Estimates for ideal, clean interfaces

surrogate r2SCAN+rVV10 run on tetragonal Pt3Ge(101) deposited on hexagonal LiPd(10-11) finished: ideal work of separation = 2.9 J/m²